Surrogate-model predictions

According to ML-r2SCAN+rVV10, the In(101)/Si-terminated W5Si3-structured Mo₅Si₃(110) interface (remark: this method has passed no lab check, and failed one on pairs that react) has a work of separation W_sep of 1.47 J m⁻². At the ML-r2SCAN+rVV10 level, SrF₂(110) covered by CuGaSe₂(101) shows a work of separation W_sep of 0.33 J m⁻². According to ML-r2SCAN+rVV10, WS₂(0001) covered by NdSb(100) (remark: this method failed a lab check: work of separation) has a work of separation W_sep of 0.36 J m⁻². At the ML-r2SCAN+rVV10 level, the RuAl(110)/Fe2P-structured Pd₂Si(101̄1) interface (remark: this method has passed no lab check, and failed one on pairs that react) shows a work of separation W_sep of 3.39 J m⁻². At the ML-r2SCAN+rVV10 level, R-3m LaCuO2(01-12) on P63/mmc WS2(0001) shows a work of separation W_sep of 0.47 J m⁻². According to ML-r2SCAN+rVV10, NbIr(101) covered by Pt₃Ge(211) has a work of separation W_sep of 4.32 J m⁻². According to ML-r2SCAN+rVV10, Zr(101̄1) covered by Li(100) has a work of separation W_sep of 1.71 J m⁻². At the ML-r2SCAN+rVV10 level, AuSn₄(001) covered by Ni₃C(101̄4) shows a work of separation W_sep of 3.09 J m⁻². At the ML-r2SCAN+rVV10 level, Ge₂ON₂(110) covered by AlInP₂(100) [zincblende (110)] shows a work of separation W_sep of 1.64 J m⁻². According to ML-r2SCAN+rVV10, PtF₄(100) covered by ZrIr₃(111) (remark: this method failed a lab check: work of separation) has a work of separation W_sep of 2.52 J m⁻². According to ML-r2SCAN+rVV10, Pnma Pd3B(010) on Pm-3m LaZn(110) has a work of separation W_sep of 3.11 J m⁻². According to ML-r2SCAN+rVV10, Nb₃Ge(111) covered by Ni(100) has a work of separation W_sep of 3.82 J m⁻². According to ML-r2SCAN+rVV10, CaAg(001) covered by ZrW₂(100) has a work of separation W_sep of 2.51 J m⁻². According to ML-r2SCAN+rVV10, RuAl(100) covered by RuO₂(100) has a work of separation W_sep of 3.73 J m⁻². According to ML-r2SCAN+rVV10, AlAs(110) covered by AgCoO₂(101̄0) has a work of separation W_sep of 1.27 J m⁻². At the ML-r2SCAN+rVV10 level, Li₂S(110) covered by CoCr₂O₄(110) shows a work of separation W_sep of 1.52 J m⁻².